Machine-learning estimates, not calculations

| Compound | Symmetry | System | Functional | Result |
|---|---|---|---|---|
| monoclinic hafnium dioxide | P2_1/c, No. 14 | (Co(i) + Ni(i)) complex | ML-predicted HSE | pairing energy for (Co(i)–Ni(i))^{3+} from Co(i)^{2+} + Ni(i)^{+} (energy released on pairing) -0.26 eV |
| 3C-carborundum | F-43m, No. 216 | vacancy-mediated Fe diffusion on the Si sublattice, net charge 0 | ML-estimated r²SCAN | migration barrier 4.93 eV |